crystal & space group & case & functional & remark & result \\
\hline
Ac$_2$MoO$_6$ & I$\bar{4}$2m & - & ML-HSE06 & without LO-TO splitting & highest zone-center phonon 912 cm-1 \\
Cs$_3$Au$_3$As$_2$ & R$\bar{3}$m & (11$\bar{2}$0)-oriented surface & ML-r2SCAN+rVV10 & - & ionization potential 2.57 eV \\
fcc Pt(111)/trigonal La$_2$O$_3$(0001) & - & - & ML-r2SCAN+rVV10 with HSE06 band edges & this method failed a lab check & electron barrier 3.13 eV \\
a-Si$_{0.85}$Ta$_{0.15}$O$_{1.723}$N$_{0.235}$ & - & - & ML-r²SCAN & a learned potential made the glass & formation energy -2.63 eV/atom \\